Estimates, from a fitted model

# ML-estimated Debye characteristic temperature [K]; ML-estimated enthalpy of formation ΔH_f [eV atom⁻¹]; ML-estimated atomic volume Ω [Å³ per atom]; ML-estimated thermal conductivity [W/(m K)]; ML-estimated bulk modulus [GPa]
MoN2, 745 -0.25 9.72 56 333
La<sub>0.78</sub>Y<sub>0.22</sub>Cu<sub>2</sub>, 201 -0.20 19.91 19.6 67
Ni0.7Cu0.3Co2O4, 439 -1.28 9.56 5.6 184
Pr3Ni1.56In1.4Sn5.6, 227 -0.69 24.6 14.6 68
Al<sub>6</sub>Mg<sub>3</sub>Ca<sub>2</sub>Si<sub>7</sub>, 425 -0.23 20.0 6.4 64
Li3Ca6HfAl3Sn7, 286 -0.58 24.6 1.40 48.9
Cu<sub>12</sub>Cd<sub>3</sub>La<sub>2</sub>As<sub>8</sub>, 247 -0.33 16.91 6.9 86
Mg<sub>12</sub>Os<sub>4</sub>La, 305 -0.07 19.91 8.8 75